Output of a DFT surrogate for known or invented materials.

NiPdTe3 (space group Cmc21); ML-r2SCAN; Debye velocity 2.10 km/s